Estimates, from a fitted model

# ML-estimated refractive index; ML-estimated band-gap energy [eV]; ML-estimated characteristic Debye temperature [K]
NLi0.06H2.94: 1.5 6.08 420
Ni(NH3)2Br2: 1.8 3.06 270
scandium triiodide: 2.3 2.76 130
Ca6TiS8: 2.3 2.23 390
Gd7InO12: 2.0 5.11 380
Sr0.95Ba0.05Br2: 1.7 6.27 180
Zn1.002S0.2425Te0.7275Sb0.028: 2.7 2.14 240
Na2.95H0.05MnAsCO7: 1.6 3.80 400
Al0.77Ga0.23P: 2.8 2.45 500
Sr3Al2Li12O12: 1.7 6.31 610
TiOBr2: 2.3 2.06 190
Mg2Pr3As3O14: 1.8 4.93 440
Sc2TeO2: 2.9 1.51 380
CsFeGe3O8: 1.8 3.20 350
Zn0.1Cd0.9Hg2SeO6: 2.0 2.94 210
Ni0.8Mn0.2F2: 1.5 5.86 440
Pb2CF2O3: 2.0 4.34 210
Na3AlSCO7 (P2_1/m): 1.5 6.36 460
AgGeN: 2.8 1.57 300
NaSi3BSe8: 2.4 2.82 190
Li2SO3: 1.6 6.81 460
Cs2CuF4 (Pnma): 1.5 3.35 190
Cu0.0475Au0.0025As1.9Te2.9: 5.0 0.67 180
RbCdZrH7 (Cmcm): 2.0 3.39 290
Rb2Cd2Cr3O12 (P2_13): 1.9 2.31 280
CsGdTe2: 2.6 2.34 160
CdCu2I4: 2.3 2.80 130
K3NaFeBr6: 1.7 2.94 170
Na0.9K0.1F: 1.3 10.74 460
silver hexafluorogermanate (P-3m1): 1.5 4.60 200
Y2MgH12Mo2O14: 1.8 3.56 420
rubidium hexafluorostannate(IV): 1.4 7.62 220